Surrogate-model predictions

SnO (space group P4/nmm), C hopping via vacancies, tetragonal, on O's site, paired with a vacancy of O, charge 0 by estimated r2SCAN → hopping barrier for long-range diffusion 1.52 eV
ZnS (space group F-43m), interstitial Li in the +1 charge state, zinc-blende by ML-predicted r2SCAN → energy barrier for diffusion (excluding formation) 0.58 eV
YF3 (space group Pnma), N on the F site paired with a F vacancy in the -1 charge state, orthorhombic by ML-r2SCAN → long-range migration barrier 0.88 eV
ZnO (space group P63mc), vacancy-mediated Y diffusion, wurtzite, on Zn's site, paired with a vacancy of Zn, charge -1 by estimated r2SCAN → activation energy for migration 1.28 eV
BN, 0 state of Ru on interstitial sites, hexagonal by ML-estimated r2SCAN → energy barrier for diffusion (excluding formation) 0.36 eV
SiGe (space group F-43m), +4 state of Ta interstitial, ordered zinc-blende by ML-predicted r2SCAN → migration enthalpy 1.97 eV
zinc-blende ZnTe, substitutional Re on the Zn sublattice diffusing with a Zn vacancy, q = -1 by ML-estimated HSE06 → rate-limiting migration barrier 1.75 eV
HfO2, +1 state of In atom at an interstitial site, monoclinic by ML-r2SCAN → migration enthalpy 2.18 eV
CdTe (space group F-43m), diffusing C interstitials with charge -2, zinc-blende by estimated r2SCAN → hopping barrier for long-range diffusion 0.87 eV
Y2O3 (space group Ia-3), interstitial tungsten diffusion, bixbyite, charge +3 by ML-predicted r2SCAN → migration barrier 2.19 eV
fluorite CaF2, B on interstitial sites, q = +1 by ML-predicted r2SCAN → migration barrier 0.9 eV
monoclinic ZrO2, Al on interstitial sites, q = +1 by surrogate r2SCAN → rate-limiting migration barrier 2.55 eV
HfSiO4, Ge on interstitial sites in the +2 charge state, zircon-type by ML-predicted r2SCAN → long-range migration barrier 0.78 eV
fluorite-type CoSi2, O on the Si site paired with a Si vacancy by ML-estimated r2SCAN → kinetic barrier to long-range diffusion 1.93 eV
GaP (space group F-43m), Br migration by the interstitial mechanism, zinc-blende, charge +1 by ML-predicted r2SCAN → migration barrier 1.22 eV
rock-salt MgO, interstitial N atom in the +3 charge state by ML-predicted r2SCAN → migration barrier 1.37 eV
rock-salt TiN, Mn_N–V_N pair by ML-predicted r2SCAN → diffusion barrier 3.82 eV
zinc-blende GaSb, La on Ga moving with a neighbouring V_Ga carrying total charge -1 by ML-r2SCAN → activation energy for migration 2 eV
fcc Pt, Pt-site Sc with an adjacent Pt vacancy by ML-predicted r2SCAN → long-range migration barrier 1.56 eV
LiTaO3 (space group R3c), +3 state of the Co interstitial, rhombohedral by estimated r2SCAN → activation energy for migration 2.26 eV
SiC, +2 state of vacancy-mediated Mg_C (V_C partner), 4H by ML-r2SCAN → rate-limiting migration barrier 5.05 eV
Ge (space group Fd-3m), O_Ge bound to a nearest-neighbour Ge vacancy in the -1 charge state, diamond-cubic by ML-estimated r2SCAN → hopping barrier for long-range diffusion 1.23 eV
Sc2O3 (space group Ia-3), Ni_Sc-V_Sc pair carrying total charge -2, bixbyite by ML-predicted r2SCAN → diffusion barrier 2.62 eV
ZrSiO4, Ta(i) carrying total charge +2, zircon-type by estimated r2SCAN → hopping barrier for long-range diffusion 0.5 eV